Machine-learning estimates, not calculations

wurtzite GaN (P63mc), nearest-neighbor pair of rhenium replacing a gallium atom and substitutional silver on the gallium sublattice by ML-HSE06 => binding energy (attraction positive) for Ag_Ga(-2) + Re_Ga(+2) → Ag_Ga–Re_Ga(0) 2.06 eV
diamond-cubic Ge, single Li interstitial paired with a single S atom replacing Ge at nearest-neighbour distance by ML-estimated HSE06 => binding energy in the neutral charge state 0.61 eV
bulk 2H-WS2, Nb_int(+2) by ML-r2SCAN => hopping barrier for long-range diffusion 1.66 eV
zinc-blende SiGe (F-43m), one Mn atom in place of a host Si atom directly beside B occupying one Ge site, an ordered alloy by ML-predicted HSE06 => binding energy of the neutral pair 0.64 eV